Calculated results with some random noise added

formula; space group; case; method; remark; result
α-Al₂O₃; R3̄c; vacancy-C pair (Va_O–C_O); approximate HSE06; "the host may rearrange around C_O–v_O(+8); C_O–v_O(+8) may not be converged; C_O(+6) may not be converged"; binding energy Eb for (C_O-Va_O)⁸⁺ formed from C_O⁶⁺ + Va_O²⁺ (> 0 is attractive) -3.31 eV
m-HfO₂; -; F-C pair (F_O–C_O); approximate HSE06; -; binding energy Eb for EF = Ev + Eg/2 (> 0 is attractive) 0.39 eV
β-Ga₂O₃; C2/m; H-Ti pair (Hᵢ–Ti_Ga); approximate HSE06; at or just beyond a band edge in HSE06; (+/-) defect level below the bottom of the conduction band -0.4 eV
wurtzite GaN; P63mc; As on N's site next to As on N's site; approximate HSE06; -; binding energy Eb for neutral pair from neutral constituents (> 0 is attractive) -0.5 eV
h-BN; P63/mmc; Mg on B's site; approximate HSE06; -; (0/-) defect level above the top of the valence band 1.38 eV
2H-MoS2; P63/mmc; Nb on Mo's site next to a vacancy of S; approximate HSE06; -; (0/-) defect level below the bottom of the conduction band 1.42 eV
4H-SiC; -; C-Ga pair (Cᵢ–Ga_Si); approximate HSE06; -; binding energy Eb for (Ga_Si-Cᵢ)⁺ formed from Ga_Si⁻ + Cᵢ²⁺ (> 0 is attractive) 1.66 eV
rock-salt MgO; Fm3̄m; vanadium diffusing interstitially, q=+3, unpaired electrons: 2; approximate r²SCAN; In r2SCAN a form with the displaced host atom further from the guest, or the host further rearranged, lies up to 0.7 eV below the lowest compact form; migration barrier in all three dimensions 0.94 eV
wurtzite BeO; P63mc; F on O's site next to a vacancy of Be; approximate HSE06; -; binding energy Eb for (F_O-Va_Be)²⁺ formed from F_O⁺ + Va_Be⁺ (> 0 is attractive) 0.15 eV
α-quartz GeO₂; P3₁21; Ga diffusing interstitially, q=+3; approximate HSE06; -; migration energy barrier along the [0 0 1] direction 0.31 eV
hexagonal La₂O₃; P3̄m1; Ta diffusing interstitially, q=+5; approximate r²SCAN; -; ΔEm for migration in the (0 0 1) plane 1.66 eV
zinc-blende SiGe; -; vacant Ge site, an ordered alloy; approximate HSE06; "v_Ge(-2) can rearrange into a lower defect; v_Ge(-3) can rearrange into a lower defect"; (2-/3-) defect level above the top of the valence band 0.96 eV
quartz (SiO₂); P3₂21; Li-Sn pair (Liᵢ–Sn_Si); approximate HSE06; the host may rearrange around Sn_Si–Li_i(-1); (0/-) defect level above the top of the valence band 5.38 eV
zinc-blende GaP; F4̄3m; In diffusing interstitially, q=+1; approximate HSE06; -; migration barrier in all three dimensions 1.19 eV
zinc-blende AlAs; -; Te-Si pair (Te_As–Si_Al); approximate HSE06; -; binding energy Eb for (Si_Al-Te_As)⁰ formed from Si_Al⁺ + Te_As⁺ + 2 e⁻ (> 0 is attractive) 0.85 eV
ZnGaInO₄; P2/m; Li-Li pair (Li_Zn–Li_Zn), an ordered alloy; approximate HSE06; "the host may rearrange around Li_Zn–Li_Zn(+1); a lower state of Li_Zn–Li_Zn(+1) may be missing; the host may rearrange around Li_Zn–Li_Zn(0)"; (+/0) defect level above the top of the valence band 0.76 eV
tetragonal TiSrO₃; -; vacancy-F pair (Va_Sr–F_O); approximate HSE06; "sensitive to the host's soft mode; the perfect host can distort, which the reference lacks; the host may rearrange around v_Sr(0)"; binding energy Eb for neutral pair from neutral constituents (> 0 is attractive) 1.92 eV
HfSiO4; I41/amd; P on Si's site next to a vacancy of Si; approximate HSE06; "P_Si–v_Si(-3) may not be converged; P_Si–v_Si can rearrange into a lower defect"; (0/3-) defect level below the bottom of the conduction band 4.46 eV
CuAu-I ordered InGaAs2; P-4m2; Si on Ga's site next to Zn on Ga's site, an ordered alloy; approximate HSE06; -; binding energy Eb for (Si_Ga-Zn_Ga)⁰ formed from Si_Ga⁺ + Zn_Ga⁻ (> 0 is attractive) 0.28 eV
cubic Y₂O₃; -; vacancy-Ge pair (Va_O–Ge_Y); approximate HSE06; -; (2-/3-) defect level above the top of the valence band 4.92 eV
diamond-cubic Ge; Fd3̄m; P-N pair (P_Ge–N_Ge); approximate HSE06; -; binding energy Eb for (N_Ge-P_Ge)⁰ formed from N_Ge⁻ + P_Ge⁺ (> 0 is attractive) 1.32 eV
bixbyite In₂O₃; Ia3̄; Mo-C pair (Mo_In–C_O); approximate HSE06; a level of C_O–Mo_In may be missing; binding energy Eb for (C_O-Mo_In)³⁺ formed from C_O²⁺ + Mo_In⁺ (> 0 is attractive) 0.52 eV
diamond cubic Si; Fd-3m; P on Si's site next to interstitial Si; approximate HSE06; "P_Si–Si_i(0) has rearranged away from the named sites; P_Si–Si_i(-1) has rearranged away from the named sites"; (0/-) defect level below the bottom of the conduction band 0.67 eV
cubic BAs; F-43m; Be on B's site next to a vacancy of B; approximate HSE06; at or just beyond a band edge in HSE06; (+/0) defect level above the top of the valence band -0.35 eV